Surrogate-model predictions

compound	space group	system	functional	remark	result
beta-Ga2O3	C2/m	Fe on Ga's site next to P on O's site	ML-estimated HSE06	shallow levels aren't counted	(+4/+5) charge transition level above the VBM 1.08 eV
zinc-blende Si₀.₅Ge₀.₅	-	complex formed by a vanadium interstitial and substitutional P on the Ge site, long-range-ordered alloy	surrogate HSE06	shallow levels aren't counted	(+1/+2) charge transition level above the VBM 0.44 eV